Values estimated by a neural network for real and hypothetical materials:

When orthorhombic PuCoC2 (No. 38) is calculated with ML-DFT-r2SCAN, the magnetisation is 0.162 T.
We ran ML-r²SCAN+U on Mg24Zn4MoV3O32 (P4/mmm) and found that its magnetisation is 0.010 T.
When Ti11RuN16 (P2) is calculated with ML-r²SCANh, the magnetisation is 0.007 T.
We ran ML-DFT-r2SCAN on monoclinic MnPo7O16 (No. 5) and found that its magnetisation is 0.079 T.